{"formula": "SrSiO3", "sg": "Pm-3m", "case": "erbium-for-strontium substitution", "xc": "ML-r2SCAN with HSE06 band edges", "remark": "further charges may be stable; 4f levels left out", "transition level above valence band (+1/0) [eV]": 4.84}